# Machine-learning estimates for possibly hypothetical materials (not simulated directly)

compound; space group; theory; remark; predicted E_gap [eV]
CuCd2AlTe4; I-4; an ML model of an optimally tuned hybrid with spin-orbit coupling; -; 1.83
CsDyHgTe3; Cmcm; ML-HSE; 4f levels left out; 1.68
ZnIn2SnN4; Pc; ML-HSEsol; -; 1.04
Hf5Zr10MnO32; P-1; ML-PBE0; -; 4.56
Na2CeBr6; P-31m; ML-HSE; -; 2.56
Sc3Al9Ga4N16; P3m1; ML-HSE; -; 3.45
SrGeF6; P312; ML-HSE; -; 8.80
C8H4O8Pb2; P-1; ML-HSE; -; 4.39
Ca4Pb3I2F14; P21/m; ML-HSE; -; 3.35
BaMo6Se8; R-3; ML-HSE; -; 0.00
PtPd5Te; P4/mmm; ML-HSE; -; 0.00
Be5Zn2Cd5Po6Te6; C2; ML-HSE; -; 1.78